These notes report only estimates from a machine-learned model of what the named methods would give, not calculations or measurements. Some random noise has been added.

Within the estimated r2SCAN approximation, the relaxed work of separation for Pt(001) deposited over 3.3 atoms of B per square nanometre on tetragonal zirconia-type HfO2(101) (remark: not checked against measurements) takes the value 0.8 J/m2.
For the dopant-decorated vacancy Zn2V in Si (Fd-3m) with interstitial N attached (remark: all defects neutral), the binding energy of the added interstitial expected from estimated HSE06 is 4.1 eV.
Estimated r2SCAN+rVV10 | the Os(0001)/fluorite-type CaF2(111) boundary decorated with 0.85 ML of B (remark: this method failed a lab check: a work of adhesion's change between two substrates) | work of separation | 0.42 J/m2
Within the estimated HSE06 approximation, the pairwise binding energy for a complex of one Mn atom in an interstitial position and one Br atom in place of a host C atom at nearest-neighbour separation in C (remark: all defects neutral) takes the value about 2.8 eV.
With exchange and correlation described by estimated HSE06, the binding energy (separated minus paired, all defects neutral) for the nearest-neighbour configuration of H on the O sublattice and Sb on the O sublattice in SiO2 is about 1.08 eV.
In this work, the binding energy (energy released when two neutral defects form a neutral pair) for Zn on the Si sublattice and one Ta atom in place of a host Si atom side by side in silicon at the estimated HSE06 level is 1.70 eV.
Here the relaxed separation work (lower of the values for leaving the impurity on the film or on the substrate) for WSi2(101) (molybdenum disilicide structure) coated with Ga(010), with a sheet density of 6.2e14 C atoms per cm² at the boundary (remark: this method has passed no lab check, and failed one on pairs that react) is given by estimated r2SCAN+rVV10 as 2.26 J/m2.
If you need the binding energy (cost of moving the two defects far apart, all species neutral) for an interstitial F atom and Pt substituting for Zr on neighbouring sites in HfZrO4 (Pc), estimated HSE06 gives 1.48 eV.
System: Sn substituting for Si at the boundary between Si(110) and a film of ZrC (rock salt) (remark: an idealized interface); functional: estimated r2SCAN; interface segregation energy: about -0.4 eV.
Here the segregation energy (minimum dopant energy over interface sites minus its energy within the semiconductor) for one Ge atom in place of a host Si atom at the boundary between Si(110) and a film of CoSi2 (remark: an idealized interface) is given by estimated r2SCAN as about 0.34 eV.
In estimated r2SCAN, the relaxed separation work associated with Sb(0001) bonded to B-ended HfB2(0001) (aluminium diboride structure) with 1.29 ML of Zr in between (remark: not checked against measurements) is about 2.5 J/m2.
